Estimates, from a fitted model

Columns: ML-estimated heat of formation [eV atom⁻¹]; ML-estimated thermal conductivity [W m⁻¹ K⁻¹]
palladium boride (Pd2B3): -0.17, 38.0
SrCe0.9Y0.1O2.975: -3.5, 3.13
aluminum rhodium oxide (AlRhO3): -2.2, 12.5
calcium hydride fluoride: -2.5, 4.96
rubidium cadmium zinc chloride (Rb2CdZnCl6): -1.8, 0.86
K3H7Ru: -0.31, 1.82
Ba2MgN2: -0.70, 1.48
cesium holmium fluoride (CsHoF4): -4.0, 1.73